K2PbMo3O12 (space group P21) by ML-r2SCAN → E_f -1.96 eV per atom
W4HgScYRbO16 (space group C2/c, No. 15) by ML-r2SCAN → E_f -2.53 eV per atom
1L PdS2/Ni(100) by ML-r2SCAN+rVV10 → work of adhesion W_adh for rigid separation 2.70 J/m^2
monolayer TiS3 on ZrN(100) by ML-r2SCAN+rVV10 with HSE06 band edges (remark: this method failed a lab check) → electron barrier height 0.11 eV
N2H8BeY4 (space group P-1, No. 2) by ML-r2SCAN+rVV10 → average electron effective mass 0.98 m₀
monolayer SnS2 on NbC(100) by ML-r2SCAN+rVV10 → work of adhesion W_adh for rigid separation 1.09 J/m^2
Al0.25Ga0.75As0.0625Sb0.9375/In0.8125Ga0.1875As0.5Sb0.5 on InAs0.75Sb0.25(001) by ML-HSE06+SOC (remark: this method failed a lab check) → valence band offset ΔEv (positive if lower in In0.8125Ga0.1875As0.5Sb0.5) 0.14 eV
LaZnSn (space group P63/mmc), (10-12) surface by ML-r2SCAN → workfunction 3.61 eV
Ba2ZnAs2(010) (Ibam)/Ag2GeS3(110) (Cmc2_1) heterojunction by ML-r2SCAN+rVV10 with HSE06 band edges → valence band offset ΔEv (positive if lower in Ag2GeS3) 0.88 eV
InAgGeS3 (space group Cmcm, No. 63) by ML-HSE06 → predicted bandgap 1.60 eV
W4Mg2O13 (space group C2/m, No. 12) by ML-HSE06 → predicted bandgap 0.93 eV
ZnBa3ON2 (space group P4/mmm, No. 123) by ML-r2SCAN → K0 65 GPa
a-Al0.59Mg0.38Ti0.03O1.325 by ML-HSE06 (remark: a learned potential made the glass) → predicted band gap (tail states included) 4.77 eV
C6H2Br2N2O (space group P2_12_12_1, No. 19) by ML-HSE06 → predicted bandgap 3.68 eV
CuCd2Ac2Te2SeS3 (space group Cmc2_1, No. 36) by ML-r2SCAN+rVV10 → E_f -1.31 eV per atom
Ge(111)/CaSi interface by ML-r2SCAN with HSE06 band edges (remark: this method failed a lab check) → electron barrier height 0.57 eV